Surrogate-model predictions

crystal & space group & system & functional & remark & result \\
\hline
HfO2 & Pca21 & Lu occupying one Hf site in the first coordination shell of Nb at a site normally held by Hf & ML-HSE06 & shallow levels aren't counted & -4/-5 ionization level above the VBM 5.96 eV \\
monoclinic ZrO2 & - & Ti_Zr-Li_i complex & surrogate HSE06 & - & complex binding energy for total charge +2 0.27 eV \\